Surrogate-model predictions

Task: estimate the estimated r²SCAN+rVV10 result for the Mn₂Au(001) [I4/mmm]/CuTe(001) [Pmmn] interface.
Answer: work of separation (WoS) 1.4 J m⁻²

Q: What does estimated r²SCAN+rVV10 give for the PdCu₃(100) [Pm3̄m]/CuAu(101) [P4/mmm] interface?
A: The work of separation (WoS) is 3.1 J m⁻².